According to ML-r2SCAN+U, NaCuS (I4₁/a, no. 88) has a bulk modulus B of 28 GPa.
At the ML-r2SCAN level, germanium (100) covered by erbium monosulfide shows a γ_int of 0.5 J m⁻².
At the ML-r2SCAN+rVV10 level, the zirconium (0001)–monolayer bismuth telluride interface shows an unrelaxed work of separation W_sep of 3.5 J m⁻².
According to ML-r2SCAN+D4, Cu6WSe11S3 (R3) has an E_form of -0.2 eV atom⁻¹.
According to ML-r2SCAN+rVV10, amorphous C70In22Zn8 oxide (remark: a learned potential made the glass) has a density (d) of 3.9 g cm⁻³.
According to ML-r2SCAN, amorphous SiO2/HfO2 with an oxide layer of 50% Be and 50% Ge (remark: a learned potential made the glass; this method failed a lab check; the HfO2 is largely crystalline) has a ΔVt of 0.09 V.
At the ML-HSE06 + spin-orbit coupling level, a Si₁₋ₓGeₓ (x = 0.78125)/ZnₓCd₁₋ₓSe (x = 0.375) heterostructure, pseudomorphic on Si₀.₂₅Ge₀.₇₅(001) (remark: this method failed a lab check) shows a valence band offset ΔE_v (positive if lower in Zn₀.₃₇₅Cd₀.₆₂₅Se) of 1.1 eV.
According to ML-r2SCAN, Fe₄NbIr₅ (P3̄m1, no. 164) has a shear modulus of 112 GPa.
According to ML-r2SCAN, Y2CrGeW2O11 (P213) has an electronic part of the relative permittivity (ε_el) of 4.8.
At the ML-r2SCAN+rVV10 with HSE06 band edges level, Rh(111) on LiYF4(101) (scheelite structure) shows a Schottky barrier to the conduction band of 4.6 eV.
According to ML-r2SCANh, Y8ScAl7O24 (P-1) has a total (electronic + ionic) dielectric constant of 18.
According to ML-r2SCAN+rVV10, a single Al ↔ Li site swap in LiAl₂PS₂ (Pnnm, no. 58) (charge: 0) has a ΔE for site exchange of a nearby atom pair of 2.0 eV.
According to ML-r2SCAN+rVV10, cubic dysprosium oxide (110)/orthorhombic Ta₃S₂ (010) (remark: this method failed a lab check) has an ideal work of separation of 0.5 J m⁻².
At the ML-r2SCAN level, MgHf₂ZrC₂N₂ (I4/mmm, no. 139) shows an ω_p of 2.4 eV.
At the ML-r2SCAN level, a single Y ↔ Au site swap in Y₂Au₇ (R3̄m, no. 166) (charge: 0) shows a ΔE for site exchange of a nearby atom pair of 1.8 eV.
At the ML-r2SCAN with HSE06 band edges level, NiSb on Ge(110) (remark: this method failed a lab check) shows a Schottky barrier to the conduction band of 0.6 eV.
At the ML-HSE06 level, a Pm(Cu) center in barium copper sulfur fluoride (P4/nmm, no. 129) (remark: further charges may be stable; 4f levels left out) shows a (0/+) charge transition level above the VBM of 2.0 eV.
According to ML-r2SCAN+rVV10, a neutral Sc vacancy in ScBi3Te6 (P21/c) (Sc-rich) has a defect formation energy of 5.1 eV.
At the ML-r2SCAN level, rhodium containing dissolved phosphorus at 550 kelvin shows a Gibbs energy of GB segregation of -1.5 eV.
At the ML-r2SCAN+rVV10 level, the iron (110)–monolayer zirconium trisulfide interface shows an unrelaxed work of separation W_sep of 3.6 J m⁻².
At the ML-r2SCAN+U level, Hf₉Sc₆Si₃N₂₂ (P4bm, no. 100) shows a bulk modulus B of 205 GPa.
According to ML-r2SCAN+rVV10, Zn₀.₆Ga₀.₂₄Sn₀.₁₆O₁.₂₈ glass (remark: a learned potential made the glass) has a density (d) of 5.7 g cm⁻³.
According to ML-r2SCAN+rVV10, the Ba₃Al₂S₆(102̄) surface (C2/c, no. 15) has an ionization potential (IP) of 4.9 eV.
According to ML-r2SCAN, ThFe₄Si (P3m1, no. 156) has an E_form of -0.2 eV atom⁻¹.